| crystal | functional | conduction offset (film less substrate) [eV] |
|---|---|---|
| F-43m BN(110) on P-3m1 La2O3(01-11) | ML-r²SCAN+rVV10 with HSE06 band edges | 0.73 |
| film of zircon-type NbBO4(110) on orthorhombic BaTiO3(010) | ML-r²SCAN+rVV10 with HSE06 band edges | 0.93 |
| R-3c RhF3(01-12) on I-42d CuGaSe2(101) | ML-r²SCAN+rVV10 with HSE06 band edges | 0.63 |
| film of rhombohedral CdCN2(01-12) on rhombohedral InGaZnO4(11-20) | ML-r²SCAN+rVV10 with HSE06 band edges | 1.74 |
| film of tetragonal CuAlS2(101) on tetragonal CuInSe2(101) | ML-r²SCAN+rVV10 with HSE06 band edges | 1.88 |
| film of rock-salt LiF(100) on rhombohedral Al2O3(0001) | ML-r²SCAN+rVV10 with HSE06 band edges | 1.04 |
| film of cubic Si(111) on monoclinic BiO2(001), lattice match 2 | ML-r²SCAN+rVV10 with HSE06 band edges | 0.30 |
| film of orthorhombic TlAgTe(101) on rhombohedral InSe(0001) | ML-r²SCAN+rVV10 with HSE06 band edges | 0.74 |